Pt2ZnGa8 (C2/m); ML-DFT (r2SCAN); root-mean-square Fermi velocity 7.71 ×10⁵ m/s
Tl2V4Sn3I18 (P2/c), at a temperature of 300 K; ML-r²SCAN+rVV10; phononic thermal diffusivity 0.280 mm²/s
TiCo5B2 (Immm); ML-DFT (r2SCAN); spin-orbit-corrected formation energy per atom -0.24 eV per atom
La2Ni5Ir5 (P321); ML-DFT (r2SCAN); reflectivity at 550 nm 63.0 %